Learned estimates of DFT results:

an ML model of a learned potential run on amorphous Al0.65Si0.35O1.51N0.11 finished: mass density (ρ) = 2.71 g/cm³
ML-HSE06 run on trigonal Ba13P20 (P-3m1, no. 164) finished: electronic contribution to the dielectric constant = 7.67
ML-r²SCAN+rVV10 run on orthorhombic Tm2SrS4 (Pnma, no. 62) finished: effective mass of electrons = 0.51 m0
ML-r²SCAN with HSE06's shift run on amorphous Si0.55Al0.32Ca0.13O1.18N0.35 (remark: a learned potential made the glass; this method failed a lab check) finished: estimated optical band gap (Tauc) = 5.61 eV
ML-r²SCAN+rVV10 run on Co2Si(001) on NbO(100), lattice match 2 (remark: this method failed a lab check) finished: work of separation = 4.16 J m-2
ML-r2SCAN run on amorphous SiO2/HfO2 gate stack with 75% Ce–25% Dy oxide dipole layer (remark: a learned potential made the glass; this method failed a lab check; the HfO2 is largely crystalline) finished: threshold voltage shift = -0.458 V
ML-r²SCAN with HSE06 band edges run on β-Ga2O3(100) with a Zr5Si3 overlayer (remark: this method failed a lab check) finished: electron injection barrier = 0.14 eV
ML-r²SCAN+rVV10 run on Fm-3m NaCl(100) on Fm-3m Be2C(111) (remark: this method failed a lab check) finished: work of separation = 0.26 J m-2